Machine-learning estimates, not calculations

We ran ML-estimated r2SCAN+rVV10 on dititanium oxide (01-11) covered by Ti3B4(001) and found that its work of separation (WoS) is 2.4 J/m². When barium metasilicate (001) covered by copper(100) is calculated with ML-estimated r2SCAN+rVV10 (remark: this method failed a lab check: work of separation), the work of separation (WoS) is 0.7 J/m². When neodymium monotelluride (100) covered by NbRu(110) is calculated with ML-estimated r2SCAN+rVV10, the work of separation (WoS) is 2.3 J/m². We ran ML-estimated r2SCAN+rVV10 on bismuth tetratitanate (201) covered by ytterbium(111) (remark: this method failed a lab check: work of separation) and found that its work of separation (WoS) is 2.4 J/m². We ran ML-estimated r2SCAN+rVV10 on LaMg3(110) covered by titanium nitride (100) and found that its work of separation (WoS) is 1.6 J/m². When YCo5(0001) covered by CoGa3(111) is calculated with ML-estimated r2SCAN+rVV10, the work of separation (WoS) is 3.7 J/m². When P63/mmc Pm(0001) on Pbcn Mo2C(101) is calculated with ML-estimated r2SCAN+rVV10, the work of separation (WoS) is 3.7 J/m². When R-3m Ti5Al2C3(0001) on C2/c SrAl4O7(100) is calculated with ML-estimated r2SCAN+rVV10 (remark: this method failed a lab check: work of separation), the work of separation (WoS) is 2.1 J/m². When palladium monosilicide (011) covered by B13C2(01-12) is calculated with ML-estimated r2SCAN+rVV10, the work of separation (WoS) is 3 J/m². When niobium arsenide (001) covered by gadolinium antimonide (100) is calculated with ML-estimated r2SCAN+rVV10, the work of separation (WoS) is 2.6 J/m². We ran ML-estimated r2SCAN+rVV10 on thallium(0001) covered by thorium mononitride (100) and found that its work of separation (WoS) is 1.3 J/m². We ran ML-estimated r2SCAN+rVV10 on hexagonal cadmium sulfide (11-20) covered by barium hexafluoronickelate(IV) (10-10) and found that its work of separation (WoS) is 0.5 J/m². When copper cadmium germanium sulfide (010) covered by titanium monoxide (001) is calculated with ML-estimated r2SCAN+rVV10 (remark: this method failed a lab check: work of separation), the work of separation (WoS) is 1.4 J/m². When SrZn2P2(0001) covered by CaAgAs(0001) is calculated with ML-estimated r2SCAN+rVV10, the work of separation (WoS) is 0.8 J/m². We ran ML-estimated r2SCAN+rVV10 on P42/mnm MgH2(110) on Fm-3m SnF3(100) and found that its work of separation (WoS) is 0.8 J/m². We ran ML-estimated r2SCAN+rVV10 on NbRh3(100) covered by cadmium(10-10) and found that its work of separation (WoS) is 3.3 J/m². When strontium hydride chloride (001) covered by potassium peroxide (010) is calculated with ML-estimated r2SCAN+rVV10, the work of separation (WoS) is 0.2 J/m². When palladium tetrafluoride (110) covered by gallium selenide (0001) [P6_3/mmc] is calculated with ML-estimated r2SCAN+rVV10, the work of separation (WoS) is 0.5 J/m². We ran ML-estimated r2SCAN+rVV10 on YPd3(111) covered by Pd2B(010) and found that its work of separation (WoS) is 2.8 J/m². When lutetium pyrosilicate (010) covered by tin dioxide (110) is calculated with ML-estimated r2SCAN+rVV10, the work of separation (WoS) is 1.2 J/m². When dinickel germanide (001) covered by ruthenium dioxide (110) is calculated with ML-estimated r2SCAN+rVV10, the work of separation (WoS) is 2.4 J/m². We ran ML-estimated r2SCAN+rVV10 on magnesium antimonide (0001) covered by AgScSe2(10-12) and found that its work of separation (WoS) is 1 J/m². We ran ML-estimated r2SCAN+rVV10 on NdPt2(100) covered by titanium aluminide (001) and found that its work of separation (WoS) is 4.4 J/m². We ran ML-estimated r2SCAN+rVV10 on Fm-3m TiC(100) on F-43m BP(100) (remark: this method failed a lab check: work of separation) and found that its work of separation (WoS) is 3.4 J/m². When lead sesquioxide (100) covered by Ga2AsP(112) [zincblende (110)] is calculated with ML-estimated r2SCAN+rVV10, the work of separation (WoS) is 1.4 J/m². We ran ML-estimated r2SCAN+rVV10 on AuSn(10-11) covered by Ta2Ni(110) and found that its work of separation (WoS) is 3.6 J/m². We ran ML-estimated r2SCAN+rVV10 on uranium trioxide (110) covered by CoPt(101) (remark: this method failed a lab check: work of separation) and found that its work of separation (WoS) is 1.1 J/m². When fcc cobalt(111) covered by bcc tungsten(111) is calculated with ML-estimated r2SCAN+rVV10, the work of separation (WoS) is 5 J/m². We ran ML-estimated r2SCAN+rVV10 on cubic cadmium selenide (110) covered by cobalt distannide (101) (remark: this method failed a lab check: work of separation) and found that its work of separation (WoS) is 0.6 J/m². When tetragonal germanium dioxide (100) covered by tantalum monoboride (010) is calculated with ML-estimated r2SCAN+rVV10 (remark: this method failed a lab check: work of separation), the work of separation (WoS) is 3.9 J/m². We ran ML-estimated r2SCAN+rVV10 on Fd-3m ScNi2(111) on P6/mmm ScB2(10-11) and found that its work of separation (WoS) is 3.8 J/m². We ran ML-estimated r2SCAN+rVV10 on P6/mmm ScB2(11-20) on P4/nmm ZrSiSe(001) and found that its work of separation (WoS) is 1.1 J/m².